Estimated by a model fitted to DFT

cubic BaMoO3(110) deposited on tetragonal MgF2(100)
functional: ML-predicted r²SCAN+rVV10
remark: this method failed a lab check: work of separation
work of separation: 0.9 J/m²

Fm-3m Ir(111) on I4/mmm CaO2(001)
functional: ML-predicted r²SCAN+rVV10
remark: this method failed a lab check: work of separation
work of separation: 2.56 J/m²

orthorhombic Ba2ZnBi2(010) deposited on rhombohedral BaTiF6(10-10)
functional: ML-predicted r²SCAN+rVV10
work of separation: 0.42 J/m²

orthorhombic CsCuO(110) deposited on rhombohedral CaCO3(10-11)
functional: ML-predicted r²SCAN+rVV10
work of separation: 0.72 J/m²

TiAl(101) on top of YAlO3(001) (orthorhombic perovskite structure)
functional: ML-predicted r²SCAN+rVV10
remark: this method failed a lab check: a work of adhesion's change between two substrates
work of separation: 1.7 J/m²

tetragonal RbAgO(101) deposited on 1:2 ordered perovskite Ba3MgNb2O9(0001)
functional: ML-predicted r²SCAN+rVV10
work of separation: 0.96 J/m²

Fm-3m NiO(100) on I-42d AgGaTe2(110)
functional: ML-predicted r²SCAN+rVV10
work of separation: 0.51 J/m²

B2 NdCd(110) deposited on monoclinic TiO(20-1)
functional: ML-predicted r²SCAN+rVV10
work of separation: 1.95 J/m²

TiAl(101) on Mo2C(111) (ζ-Fe2N structure)
functional: ML-predicted r²SCAN+rVV10
remark: this method has passed no lab check, and failed one on pairs that react
work of separation: 3.78 J/m²

rutile-type RuO2(100) deposited on cubic CoAl(110)
functional: ML-predicted r²SCAN+rVV10
work of separation: 3.26 J/m²

tetragonal Mo2N(101) deposited on FeB-type TiB(001)
functional: ML-predicted r²SCAN+rVV10
work of separation: 5.23 J/m²

cubic TiW(100) [bcc (100)] deposited on rhombohedral CuInO2(01-12)
functional: ML-predicted r²SCAN+rVV10
remark: this method failed a lab check: work of separation
work of separation: 2.86 J/m²